Machine-learning estimates for known or invented materials (not simulated directly).

Task: estimate the ML-HSE06 result for BaMoSbO6 [P312].
Answer: estimated E_gap 2.04 eV

Task: estimate the ML-r2SCAN result for AlMnIn2 [Cmmm, No. 65].
Answer: plasma frequency ω_p 4.18 eV

Task: estimate the ML-r2SCAN with HSE06's shift result for melt-quenched amorphous 29.9Ta2O5-32.5BaO-20.8GeO2-16.9TiO2 (mol%) (remark: a learned potential made the glass; this method failed a lab check).
Answer: estimated band gap energy by the Tauc method 4.64 eV

Q: What does an ML model of the study of a defect (r2SCAN+rVV10, against HSE06's band edges) give for iron in an interstitial position in ReTe2 [P-1, No. 2] (remark: further charges may be stable)?
A: The defect formation energy (DFE) with E_F at the center of the band gap, under defect-favoring growth conditions is 2.18 eV.

Q: What does ML-r2SCAN+rVV10 give for LiBiCl4 [Cmmm]?
A: The electron effective mass m* is 0.58 m₀.

Q: What does ML-r2SCAN+rVV10 give for Cu2Mg3S4 [Pn-3]?
A: The enthalpy of formation is -1.11 eV/atom.

Q: What does ML-HSE06 give for a chlorine monovacancy in KSr2(BO3)Cl2 [R32, No. 155] (remark: further charges may be stable)?
A: The (0/+1) thermodynamic transition level above the valence band edge is 4.46 eV.

Q: What does ML-r2SCAN+rVV10 with HSE06 band edges give for fcc actinium(111) on top of pyroxene-type BiGaO3(010) (remark: this method failed a lab check)?
A: The n-type barrier height is 0.15 eV.